Machine-learning estimates, not calculations

o-HfO₂ (space group Pca2₁), lanthanum substituting for hafnium complexed with a chromium interstitial defect | ML-estimated HSE06 hybrid DFT (remark: shallow levels aren't counted) | acceptor ionization energy (−1/0): 3.99 eV
3C-SiC (space group F-43m), Be on Si's site next to interstitial Na | ML-HSE06 hybrid DFT | binding energy E_b (Fermi level at the valence band maximum, positive = bound): 0.67 eV